Approximate values: calculated results with some random noise added.

For a pair made of H in an interstitial position and an Al-site vacancy in aluminum arsenide (remark: v_Al–H_i can rearrange into a lower defect; v_Al can rearrange into a lower defect), the pair binding energy (neutral pair from neutral constituents, > 0 is attractive) expected from approximate hybrid DFT (HSE06) is about 2.5 eV.
The pair binding energy (neutral pair from neutral constituents, > 0 is attractive) obtained with approximate hybrid DFT (HSE06) for Cu on Zn's site next to Si on Zn's site in wurtzite ZnO (P63mc) is about 1.22 eV.
Note that the approximate hybrid DFT (HSE06) pair binding energy (neutral pair from neutral constituents, > 0 is attractive) for Si on N's site next to Si on N's site in β-Si3N4 (P63/m) is 4.71 eV.
Result for a pair made of substitutional Ge and substitutional Ge in silicon, approximate hybrid DFT (HSE06) level, pair binding energy (neutral pair from neutral constituents, > 0 is attractive): -0.60 eV.
For reference, the approximate hybrid DFT (HSE06) pair binding energy (neutral pair from neutral constituents, > 0 is attractive) for a pair made of a N atom occupying a Te lattice site and an Al atom occupying a Zn lattice site in zinc telluride is 3.23 eV.
The table lists the approximate hybrid DFT (HSE06) pair binding energy (neutral pair from neutral constituents, > 0 is attractive) for the Bi–vacancy pair in silicon as about 2.29 eV.
According to approximate hybrid DFT (HSE06), the pair binding energy (neutral pair from neutral constituents, > 0 is attractive) for a pair made of Fe in an interstitial position and substitutional In in silicon equals about 1.4 eV.
The entry for a pair made of a Ta atom occupying a Sn lattice site and a Ga atom occupying a Sn lattice site in rutile stannic oxide records the approximate hybrid DFT (HSE06) pair binding energy (neutral pair from neutral constituents, > 0 is attractive) as about 2.13 eV.
Modelling a pair made of H in an interstitial position and an Y atom occupying a Zr lattice site in monoclinic ordered Hf0.5Zr0.5O2 (Pc, no. 7, ordered alloy) with approximate hybrid DFT (HSE06), one finds that the pair binding energy (neutral pair from neutral constituents, > 0 is attractive) is 4.8 eV.
Approximate hybrid DFT (HSE06) | a pair made of Na in an interstitial position and a S atom occupying an O lattice site in quartz (silicon dioxide) (P3221, no. 154) | pair binding energy (neutral pair from neutral constituents, > 0 is attractive) | 0.2 eV
